double-layer LuSI by ML-r2SCAN+rVV10 (remark: this method failed a lab check) → work of adhesion 0.221 J m⁻²
In2 Mg8 Ni1 (121) surface (space group Immm, #71) by an ML model of the study of adsorption in HSE06 (starting from r2SCAN's structures) → HSE06-calculated oxygen adsorption energy ΔE_O -1.77 eV
a-Hf25.7Pb11.5O62.8 by ML-r2SCAN+rVV10 (remark: a learned potential made the glass) → mass density (ρ) 9.01 g/cm3
KAgTiTe3 (space group P21/m) by ML-r2SCAN+rVV10 → directionally averaged lattice thermal conductivity κl at 300 K for a monoisotopic composition (Peierls–Boltzmann equation, r2SCAN) 0.89 W/(m·K)
Ga3 Mg1 N3 O4 Zn3 (space group P1, #1), for T = 300 K by ML-DFT-r2SCAN → isotope-pure lattice thermal conductivity (LTC) 33 W/(m·K)
Sb3 Y4 (space group R-3m, #166) by ML-DFT-r2SCAN → ħω_p (r²SCAN) 2.17 eV
Ga2 In1 Zn3 (101) surface (space group C2/m, #12) by ML-DFT-r2SCAN → vacuum work function 4.15 eV
MoCoB amorphous alloy (atomic ratio Mo:Co:B = 44:35:21) by ML-DFT-r2SCAN (remark: a learned potential made the glass) → mass density (ρ) 9.11 g/cm3
Ba2 O3 Sn1 (space group P21/m, #11) by ML-HSE06+D3 → estimated energy band gap 2.59 eV
SiO2(0001) (quartz structure)–K(110) interface by ML-r2SCAN+rVV10 with HSE06 band edges → electron Schottky barrier 0.63 eV
Al1 N1 Sn1 (01-13) surface (space group P-3m1, #164) by ML-DFT-PBEsol → surface energy γ 0.75 J m⁻²
Pb4Hf3TiO12 (space group Pm) by ML-DFT-r2SCAN → optical dielectric constant calculated with r2SCAN 5.60